Within ML-r²SCAN+rVV10 with HSE06 band edges, R-3c Al2O3(0001) on I4/mmm Ca4As2O(001) is found to have a valence band discontinuity ΔEv (positive if higher in the film) of -4.16 eV.
the PbBr₂(100)/LiCl(100) interface was studied in ML-r²SCAN+rVV10 with HSE06 band edges, where its valence band discontinuity ΔEv (positive if higher in the film) equals 0.41 eV.
Within ML-r²SCAN+rVV10 with HSE06 band edges, the Nd₂O₂S(0001)/Si(110) interface, coincidence cell 2 (remark: 4f levels left out) is found to have a valence band discontinuity ΔEv (positive if higher in the film) of -2.30 eV.
the GaSb(100)/tetragonal HfO₂(001) interface was studied in ML-r²SCAN+rVV10 with HSE06 band edges, where its valence band discontinuity ΔEv (positive if higher in the film) equals 5.05 eV.
Within ML-r²SCAN+rVV10 with HSE06 band edges, the tetragonal ZrO₂(101)/Bi₂Te₃(0001) interface is found to have a valence band discontinuity ΔEv (positive if higher in the film) of -2.68 eV.
the Ba₂BiSbO₆(10-14)/MgF₂(100) interface was studied in ML-r²SCAN+rVV10 with HSE06 band edges, where its valence band discontinuity ΔEv (positive if higher in the film) equals 4.58 eV.
the hexagonal BN(0001)/TeO₃(0001) interface, coincidence cell 3 was studied in ML-r²SCAN+rVV10 with HSE06 band edges, where its valence band discontinuity ΔEv (positive if higher in the film) equals 2.54 eV.
the ScPdSb(110)/SrSnO₃(010) interface was studied in ML-r²SCAN+rVV10 with HSE06 band edges, where its valence band discontinuity ΔEv (positive if higher in the film) equals 3.69 eV.
the LiF(100)/ZnSe(110) interface was studied in ML-r²SCAN+rVV10 with HSE06 band edges, where its valence band discontinuity ΔEv (positive if higher in the film) equals -4.16 eV.
the SrMg₂Sb₂(0001)/ZnIn₂Se₄(100) interface was studied in ML-r²SCAN+rVV10 with HSE06 band edges, where its valence band discontinuity ΔEv (positive if higher in the film) equals 1.71 eV.
Within ML-r²SCAN+rVV10 with HSE06 band edges, the SrCl₂(110)/CaCO₃(0001) interface, coincidence cell 2 is found to have a valence band discontinuity ΔEv (positive if higher in the film) of -0.23 eV.
the PtP₂(110)/hexagonal MoS₂(0001) interface, coincidence cell 2 was studied in ML-r²SCAN+rVV10 with HSE06 band edges, where its valence band discontinuity ΔEv (positive if higher in the film) equals -0.08 eV.
Within ML-r²SCAN+rVV10 with HSE06 band edges, the CuScO₂(11-22)/RuAs₂(010) interface, coincidence cell 2 is found to have a valence band discontinuity ΔEv (positive if higher in the film) of -0.55 eV.
Within ML-r²SCAN+rVV10 with HSE06 band edges, Fm-3m Xe(111) on F-43m ZnS(110) is found to have a valence band discontinuity ΔEv (positive if higher in the film) of -1.42 eV.
the CoAl₂O₄(110)/PbSe(100) interface, coincidence cell 2 was studied in ML-r²SCAN+rVV10 with HSE06 band edges, where its valence band discontinuity ΔEv (positive if higher in the film) equals -2.03 eV.
the MgO(100)/YCuS₂(100) interface was studied in ML-r²SCAN+rVV10 with HSE06 band edges, where its valence band discontinuity ΔEv (positive if higher in the film) equals -1.15 eV.